Estimated by a model fitted to DFT

[surrogate r²SCAN+rVV10] oP10-CrB4(100) on rhombohedral LaCuO3(01-12): interface separation energy = 5.28 J/m2
[surrogate r²SCAN+rVV10] I4/m Nb5Se4(110) on R-3c Ni3C(10-14): interface separation energy = 2.38 J/m2
[surrogate r²SCAN+rVV10] cubic FeSi(110) on Ruddlesden-Popper Ba2ZrS4(101): interface separation energy = 0.87 J/m2
[surrogate r²SCAN+rVV10] B2 HoMg(110) on orthorhombic Rb2PtS2(001) (remark: this method failed a lab check: work of separation): interface separation energy = 0.54 J/m2
[surrogate r²SCAN+rVV10] orthorhombic PdSi(111) on fcc Cu(110): interface separation energy = 2.87 J/m2
[surrogate r²SCAN+rVV10] hexagonal MgB2(10-11) on hexagonal Pd2Si(11-21): interface separation energy = 2.41 J/m2
[surrogate r²SCAN+rVV10] Pd(001) on IrO2(100) (rutile structure) (remark: this method has passed no lab check, and failed one on pairs that react): work of interfacial separation per unit area = 2.49 J/m2
[surrogate r²SCAN+rVV10] trigonal Te(10-10) on trigonal BaZnO2(10-10): interface separation energy = 0.67 J/m2
[surrogate r²SCAN+rVV10] hexagonal Pt2Si3(0001) on rhombohedral RbLaS2(10-14) (remark: this method failed a lab check: work of separation): interface separation energy = 0.97 J/m2
[surrogate r²SCAN+rVV10] orthorhombic Co2Si(001) on cubic TaIr3(111): interface separation energy = 4.65 J/m2
[surrogate r²SCAN+rVV10] I4/mmm Pt2Si(100) on Pnnm FeAs2(010) (remark: this method failed a lab check: work of separation): interface separation energy = 1.79 J/m2
[surrogate r²SCAN+rVV10] cubic FeRh(110) on cubic ZrRu(110): interface separation energy = 3.96 J/m2
[surrogate r²SCAN+rVV10] hexagonal TaSi2(10-11) on bcc Mo(100): interface separation energy = 4.94 J/m2
[surrogate r²SCAN+rVV10] cubic BaZrO3(100) on cubic Ag2O(100): interface separation energy = 1.78 J/m2
[surrogate r²SCAN+rVV10] tetragonal Sn(100) on cubic RbCaF3(110) (remark: this method failed a lab check: work of separation): interface separation energy = 0.46 J/m2
[surrogate r²SCAN+rVV10] CsCl-type TbZn(110) on hexagonal Nb3Te4(10-10): interface separation energy = 1.73 J/m2
[surrogate r²SCAN+rVV10] P63/mmc Ti3Al(10-10) on I4/mmm HfH2(101): interface separation energy = 3.18 J/m2
[surrogate r²SCAN+rVV10] B2 HoMg(100) on anti-ThCr2Si2-type Gd2BiO2(101): interface separation energy = 2.45 J/m2
[surrogate r²SCAN+rVV10] anti-ThCr2Si2-type La2BiO2(101) on orthorhombic Ru5Si3(110): interface separation energy = 2.31 J/m2
[surrogate r²SCAN+rVV10] Pm-3m RuAl(110) on P63/mcm Ti5Si3(10-10): interface separation energy = 5.01 J/m2
[surrogate r²SCAN+rVV10] CsCl-type TmTl(110) on tetragonal BaWO4(101) (remark: this method failed a lab check: work of separation): interface separation energy = 0.97 J/m2
[surrogate r²SCAN+rVV10] fcc Al(111) on orthorhombic PtGe(011): interface separation energy = 1.92 J/m2
[surrogate r²SCAN+rVV10] cubic CoSi2(111) on trigonal GeO2(10-10) (remark: this method failed a lab check: work of separation): interface separation energy = 2.43 J/m2
[surrogate r²SCAN+rVV10] trigonal Sc2C(0001) on body-centered tetragonal In(110): interface separation energy = 2.33 J/m2
[surrogate r²SCAN+rVV10] P63/mcm Hf5Si3(10-11) on R-3m Y2C(0001): interface separation energy = 2.35 J/m2
[surrogate r²SCAN+rVV10] P-6m2 WC(10-11) on P-6m2 TaN(11-20): interface separation energy = 4.46 J/m2
[surrogate r²SCAN+rVV10] cubic TiRu(100) on cubic MgSe(100) (remark: this method failed a lab check: work of separation): interface separation energy = 1.84 J/m2
[surrogate r²SCAN+rVV10] rutile RuO2(101) on hexagonal Tc(10-10): interface separation energy = 3.89 J/m2
[surrogate r²SCAN+rVV10] Pnma SrZrO3(101) on Fm-3m NaCl(100): interface separation energy = 1.1 J/m2
[surrogate r²SCAN+rVV10] tetragonal Hf5Te4(110) on B2 YAg(110): interface separation energy = 1.55 J/m2
[surrogate r²SCAN+rVV10] Pt(001) on a N-terminated TaN(0001) (tungsten carbide type) substrate (remark: this method has passed no lab check, and failed one on pairs that react): work of interfacial separation per unit area = 2.77 J/m2
[surrogate r²SCAN+rVV10] anti-ThCr2Si2-type Gd2BiO2(101) on cubic YIr2(100): interface separation energy = 2.35 J/m2